ML estimates for real and hypothetical materials (not simulated directly)

| Compound | Space group | Functional | Remark | Result |
|---|---|---|---|---|
| Sn(100) bonded to AlPO4(10−12) | - | ML-r2SCAN+rVV10 | this method failed a lab check | work of separation 0.28 J/m² |
| Ga3GeSbAs2 | Imm2 | ML-r²SCAN | - | hole mass 0.277 m_e |
| cubic ThN(110)/rhombohedral BaTiF6(10-10) Schottky contact | - | ML-r2SCAN+rVV10 with HSE06 band edges | this method failed a lab check | electron barrier 0.53 eV |
| Fr3Pb6Au3Se2S4 | P-3m1 | ML-r2SCAN+rVV10 | - | electron effective mass 0.31 electron masses |